Hf12Cu4BiC3 in Cmcm
functional: ML-r2SCAN
modulus of elasticity in shear: 73 GPa

tetragonal Y4Sb2Te in No. 139
functional: ML-r2SCAN+rVV10
modulus of elasticity in shear: 33.6 GPa

orthorhombic Si3O2Te4 in No. 43
functional: ML-r2SCAN+rVV10
modulus of elasticity in shear: 12.1 GPa

orthorhombic yttrium copper sulfide Y3CuS in No. 62
functional: ML-r2SCAN
modulus of elasticity in shear: 36.7 GPa

W4As3 in Pnma
functional: ML-r2SCAN
modulus of elasticity in shear: 91 GPa

monoclinic Rh-Ag-Mn compound RhAg2Mn4 in No. 12
functional: ML-r2SCAN
modulus of elasticity in shear: 45.4 GPa

hexagonal zirconium cobalt boride Zr3Co11B4 in No. 191
functional: ML-LDA
modulus of elasticity in shear: 134 GPa

orthorhombic TiSbS3 in No. 62
functional: ML-r2SCAN+rVV10
modulus of elasticity in shear: 24.6 GPa

hexagonal Ta-Mn-Hf compound Ta2Mn3Hf in No. 194
functional: ML-r2SCAN
modulus of elasticity in shear: 98 GPa

monoclinic Ca-In-Bi compound CaInBi3 in No. 11
functional: ML-r2SCAN
modulus of elasticity in shear: 10.6 GPa

cubic chromium manganese silicide Cr3Mn3Si in No. 227
functional: ML-r2SCAN
modulus of elasticity in shear: 95 GPa

ScMn2GeS2 in Immm
functional: ML-r2SCAN
modulus of elasticity in shear: 34.8 GPa

Ho3P2Te in Immm
functional: ML-r2SCAN+rVV10
modulus of elasticity in shear: 59 GPa

hexagonal ThNCl in No. 173
functional: ML-r2SCAN+D4
modulus of elasticity in shear: 39.1 GPa

orthorhombic Ta8As3Se in No. 74
functional: ML-r2SCAN+rVV10
modulus of elasticity in shear: 77 GPa

La2MnCu3Ge4 in P-4m2
functional: ML-r2SCAN
modulus of elasticity in shear: 54 GPa

tetragonal lanthanum magnesium germanide La2MgGe2 in No. 127
functional: ML-r2SCAN
modulus of elasticity in shear: 44.4 GPa

orthorhombic ZrTiSi2Sb2 in No. 44
functional: ML-r2SCAN
modulus of elasticity in shear: 80 GPa

monoclinic molybdenum silicide Mo9Si in No. 12
functional: ML-r2SCAN
modulus of elasticity in shear: 119 GPa

monoclinic nickel manganese germanide Ni4MnGe3 in No. 8
functional: ML-r2SCAN
modulus of elasticity in shear: 56 GPa

tetragonal Hf-Ni-Cu compound HfNi2Cu in No. 123
functional: ML-r2SCAN
modulus of elasticity in shear: 64 GPa

orthorhombic palladium nickel oxide Pd3NiO7 in No. 24
functional: ML-r2SCAN+U
modulus of elasticity in shear: 55 GPa

Mg13Mn3Zn2Ni3O21 in Cm
functional: ML-r2SCAN+U
modulus of elasticity in shear: 110 GPa

SbAs2 in Pnnm
functional: ML-r2SCAN+rVV10
modulus of elasticity in shear: 20.1 GPa

orthorhombic Ba4Ge3Ga in No. 25
functional: ML-r2SCAN+rVV10
modulus of elasticity in shear: 20.5 GPa

ZrAl6Ge6 in Amm2
functional: ML-r2SCAN
modulus of elasticity in shear: 44.1 GPa

double perovskite Ba2SmSbO6
functional: ML-r2SCAN+rVV10
modulus of elasticity in shear: 80 GPa

rhombohedral Ca-Ce-Au-Mg compound CaCe2Au2Mg7 in No. 166
functional: ML-r2SCAN
modulus of elasticity in shear: 23.6 GPa

orthorhombic Ca-Mn-Ir-Ga compound Ca2MnIrGa in No. 44
functional: ML-r2SCAN
modulus of elasticity in shear: 32.6 GPa

TiSnFe4Zn2 in I4mm
functional: ML-PBEsol
modulus of elasticity in shear: 67 GPa

orthorhombic Sc-Zn-Ag-Au compound Sc2Zn10Ag13Au4 in No. 65
functional: ML-r2SCAN
modulus of elasticity in shear: 28.4 GPa

monoclinic cesium manganese nickel oxide Cs3Mn3Ni10O22 in No. 12
functional: ML-r2SCAN
modulus of elasticity in shear: 36.5 GPa